Machine-learning estimates, not calculations

Q: What does surrogate r2SCAN give for Co diffusing interstitially in polar orthorhombic hafnium oxide (q=+2)?
A: The migration barrier is 2.71 eV.

Task: estimate the ML-estimated HSE06 result for As on Si's site next to Pd on C's site in 4H-SiC (space group P63mc).
Answer: binding energy of the complex (energy released on pairing) for Fermi energy at the valence band edge -0.52 eV

Q: What does surrogate HSE06 give for a Nb-on-Al substitution neighboring an Al vacancy in sapphire (alumina)?
A: The binding energy of the complex (energy released on pairing) for Nb_Al²⁺ + V_Al²⁻ → (Nb_Al-V_Al)⁰ is 2.44 eV.